ML estimates for possibly hypothetical materials (not first-principles results):

Calculations on V6BePt2 (space group No. 189) with ML-r2SCAN meta-GGA yield a states at Fermi level of 0.72 per eV per atom. Calculations on Hf3TiBi4 (space group Pmmn) with ML-r²SCAN+rVV10 yield a volume of 25.0 Å³/atom. Calculations on SrVS3 (space group No. 194) with ML-r2SCAN meta-GGA yield a log moment slope with log volume of 0.82. Calculations on CaSn4Cd2 (space group No. 139) with ML-r2SCAN meta-GGA yield a states at Fermi level of 0.413 per eV per atom. With ML-r2SCAN meta-GGA, we obtain for Ba3MgRhO6 (space group P2) (at 300 K) a median free path (heat carriers) of 32.9 nm. Calculations on Tl2MoCl6 (space group No. 166) with ML-r²SCAN+U+rVV10 yield a density of 5.04 g/cm³. Calculations on Ni3Cu5 (space group P4/mmm) with ML-r2SCAN meta-GGA yield an absorption of a small sphere in water (400 to 700 nm) of 19.2 μm²/μm³. Calculations on C27H34V6RuSi3 (space group No. 146) with ML-r²SCAN+rVV10 yield a predicted least direct gap slope with log volume of -0.04 eV. With ML-r2SCAN meta-GGA, we obtain for Sr2PtZn2 (space group No. 12) a transverse sound speed of 1.60 km/s. With ML-r²SCAN+rVV10, we obtain for AgMg(110) on a Ta3N5(011) (pseudobrookite type) substrate (remark: this method failed a lab check) a work of adhesion (at most twice the metal's surface energy) of 1.25 J/m². Calculations on Rb2GdScO4 (space group P2/m) with ML-r²SCAN+rVV10 yield a minimum lattice thermal conductivity of 1.01 W/(m K). With ML-r2SCAN meta-GGA, we obtain for MgFeSbO6 (space group P42nm) a distance to the next conduction band of its spin of 0.06 eV. With ML-r2SCAN meta-GGA, we obtain for ZrCrIn5 (space group P4/mmm) an absorption of a small sphere in water (700 to 1350 nm) of 5.11 μm²/μm³. With ML-r²SCAN+rVV10 with HSE06 band edges, we obtain for Va_Zn in ZnTe (space group No. 186) (in the growth limit that most favours this defect) (remark: further charges may be stable) a formation energy with Fermi level at valence band top (charge +2) of 2.29 eV. Calculations on CsKSnSe2S (space group No. 12) with ML-r²SCAN with spin–orbit coupling yield a valence spin splitting of 0.00 meV. Calculations on hollandite-type KV4O8 with ML-r2SCAN meta-GGA yield a spin polarisation at Fermi level of 99 %. With ML-r²SCAN shifted to the HSE06 gap, we obtain for ordered Sr0.5Ca0.5CuO2 (space group No. 38) a birefringence at long wavelengths of 0.81. With ML-r2SCAN meta-GGA, we obtain for KRbCeAlBO6 (space group R-3m) a distance to the next conduction band of 0.05 eV. Calculations on Li3Ta3CuH18Cl (space group No. 146) with ML-r²SCAN+rVV10 yield a cohesive energy of 3.38 eV/atom. With ML-r2SCAN meta-GGA, we obtain for ordered Mg0.8Cd0.2Te (space group No. 160) a highest phonon frequency of 296 cm-1. With ML-r2SCAN meta-GGA, we obtain for La4CuNb2 (space group No. 166) a least unscreened plasma energy over polarisations of 2.54 eV. Calculations on Hf2NbRu3 (space group P4/mmm) with ML-r2SCAN meta-GGA yield an elastic constant (C12) of 148 GPa. With ML-r2SCAN meta-GGA, we obtain for Sr4MgO5 (space group No. 87) a zero point energy of 44.8 meV/atom. Calculations on CrRh6Ir (space group No. 123) with ML-r2SCAN meta-GGA yield a reflectance (550 nm) of 76.0 %. With ML-DFT (PBEsol), we obtain for Cu7BiO4 (space group No. 160) a density of 7.26 g/cm³. With ML-r2SCAN meta-GGA, we obtain for AlMg5In2 (space group Amm2) an elastic constant (C12) of 33 GPa. Calculations on CdIn4Cl6 (space group No. 128) with ML-r²SCAN+rVV10 yield an elastic constant (C12) of 17 GPa. Calculations on Mn3NiPt12 (space group No. 123) with ML-r2SCAN meta-GGA yield a predicted band gap with spin-orbit coupling of 0.00 eV. With ML-r2SCAN meta-GGA, we obtain for Al7Fe4Sn6 (space group Cmc21) a cohesive energy with spin-orbit coupling of 3.58 eV/atom. Calculations on KCoS2 (space group No. 194) with ML-HSE06 hybrid DFT yield a birefringence of 0.766. Calculations on LaCrSnS4 (space group Imma) with ML-r2SCAN meta-GGA yield an elastic constant (C13) of 51 GPa. With ML-r2SCAN meta-GGA, we obtain for Sr3Pt3Si8 (space group No. 12) a sunlight absorbed by an opaque piece of 43.6 %.